| compound | symmetry | functional | modulus of elasticity in shear [GPa] |
|---|---|---|---|
| K3Rb2SrBiTe3O12 | P-1 | ML-DFT-r2SCAN | 18.4 |
| Ni2CoV3Te6 | P21/c, #14 | ML-r2SCAN+D4 | 29.0 |
| Zn4As2Se | P4/mmm, #123 | ML-r2SCAN+rVV10 | 29.1 |
| Sc4Ni2In5 | Pbam | ML-DFT-r2SCAN | 48.3 |